Task: estimate the ML-r²SCAN with hybrid band edges result for the amorphous Al$_{0.9}$Ba$_{0.1}$O$_{1.45}$/4H-SiC interface (remark: a learned potential made the glass; this method failed a lab check).
Answer: conduction band discontinuity ΔE$_c$ (positive if higher in Al$_{0.9}$Ba$_{0.1}$O$_{1.45}$) 0.97 eV

Q: What does ML-DFT-r2SCAN give for amorphous La31Ta27Ge26Pb16 oxide (remark: a learned potential made the glass)?
A: The ε$_s$ is 18.0.

Q: What does ML-DFT-r2SCAN give for Mg$_6$Mn$_3$Co$_6$Ag$_{26}$ (No. 147)?
A: The Drude plasma energy ħΩ_p is 4.33 eV.

Task: estimate the ML-r²SCAN, from the Fermi surface result for V$_3$N$_2$P (No. 194).
Answer: average plasma frequency 3.31 eV

Q: What does ML-DFT-r2SCAN give for an amorphous SiO$_2$–HfO$_2$ dielectric stack incorporating a layer of Ca–Tm–O with cation fractions of 50% Ca and 50% Tm (remark: a learned potential made the glass; this method failed a lab check; the HfO2 is largely crystalline)?
A: The V$_{th}$ shift is -0.597 V.

Task: estimate the ML-r²SCAN and r²SCAN+rVV10 result for Ba$_2$AcInO$_5$ (No. 36).
Answer: ε(0) 19.2

Task: estimate the ML-DFT-r2SCAN result for CsLi$_3$V$_4$O$_{12}$·4H$_2$O (No. 44).
Answer: effective mass of a hole (m*$_h$) 11.1 m_e

Q: What does ML-DFT-r2SCAN give for a (001)-oriented Rb$_2$TiV$_2$O$_8$ surface (No. 100) (from the bulk band edges)?
A: The ionization energy is 5.30 eV.

Q: What does ML-r²SCAN+U give for NbV$_3$(SbS$_4$)$_6$ (No. 1)?
A: The effective mass of electrons is 4.8 m_e.

Task: estimate the ML model of a dielectric-dependent hybrid with spin–orbit coupling result for a K$_{0.5}$Ag$_{0.5}$NbO$_3$/LaAl$_{0.5}$Ga$_{0.5}$O$_3$ heterostructure on La$_{0.5}$Bi$_{0.5}$GaO$_3$(001) (remark: this method failed a lab check).
Answer: valence band discontinuity ΔE$_v$ (positive if higher in K$_{0.5}$Ag$_{0.5}$NbO$_3$) 0.56 eV

Task: estimate the ML-r²SCAN with HSE06's shift result for a-Zr$_{20}$Te$_{13.3}$O$_{66.7}$ (remark: a learned potential made the glass; this method failed a lab check).
Answer: estimated E$_g$ (Tauc) 3.98 eV

Task: estimate the ML-r²SCAN with HSE06 band edges result for Ta2Co on α-Ga2O3(0001) (remark: this method failed a lab check).
Answer: Φ$_{Bn}$ 0.08 eV